Output of a DFT surrogate for known or invented materials (not simulated directly)

We ran ML-r²SCAN+U and HSE06 on ZnFe2(PO4)2(OH)2 (No. 14) and found that its high-frequency dielectric constant is 3.3. When MnSe6F2 (P2/c) is calculated with ML-HSE06, the high-frequency dielectric constant is 6.0. When InNa3Te3 (R-3) is calculated with ML-r2SCAN, the electronic dielectric permittivity εel (r2SCAN meta-GGA) is 5.6. When ScAsO4·H2O (No. 2) is calculated with ML-r2SCAN, the high-frequency dielectric constant is 3.1. We ran ML-r²SCAN and HSE06 on Sm2Cu(SO4)2(RuO3)2 (No. 2) and found that its high-frequency dielectric constant is 3.8. We ran ML-r²SCANh on Ca2SnGeN4 (No. 31) and found that its high-frequency dielectric constant is 5.1. We ran ML-r²SCAN and r²SCAN+rVV10 on Th3TlCr3SbSe11 (No. 4) and found that its high-frequency dielectric constant is 11. When C12H12Br2CdN2O2 (No. 2) is calculated with ML-HSE06, the high-frequency dielectric constant is 3.1.